Surrogate-model predictions

When Zr migration by the interstitial mechanism in TiO2 (space group P42/mnm) (rutile, charge +2) is calculated with surrogate r2SCAN meta-GGA, the migration barrier is 1.65 eV.
We ran estimated HSE06 hybrid DFT on Zr migration by the interstitial mechanism in CdTe (space group F-43m) (zinc-blende, charge +2) and found that its migration barrier is 1.21 eV.
We ran surrogate r2SCAN meta-GGA on migration of the H_C–V_C pair in 3C-silicon carbide (charge state +1) and found that its migration barrier is 2.71 eV.
We ran surrogate HSE06 hybrid DFT on B migration by the interstitial mechanism in YOF (space group R-3m) (rhombohedral, charge +1) and found that its migration barrier is 0.97 eV.
When interstitial Ga diffusion in zinc selenide (ZnSe) (charge state +1) is calculated with ML-predicted r2SCAN meta-GGA, the migration barrier is 0.92 eV.
When interstitial As diffusion in tetragonal zirconia (charge state +1) is calculated with ML-HSE06 hybrid DFT, the migration barrier is 1.37 eV.
We ran estimated r2SCAN meta-GGA on migration of the Zn_Si–V_Si pair in silicon (Si) (charge state -1) and found that its migration barrier is 1.31 eV.
We ran ML-estimated r2SCAN meta-GGA on migration of the C_O–V_O pair in rutile germanium dioxide (charge state -2) and found that its migration barrier is 3.61 eV.